Rough figures, taken from calculations and perturbed at random

When N on O's site next to Zr on Al's site in α-Al2O3 [R-3c] is calculated with approximate hybrid DFT (HSE06), the binding energy Eb (positive = bound) for N_O⁺ + Zr_Al⁺ → (N_O–Zr_Al)²⁺ is -0.61 eV.
We ran approximate hybrid DFT (HSE06) on F on O's site next to F on O's site in α-quartz SiO2 [P3221] and found that its binding energy Eb (positive = bound) for F_O⁻ + F_O⁻ → (F_O–F_O)²⁻ is -0.99 eV.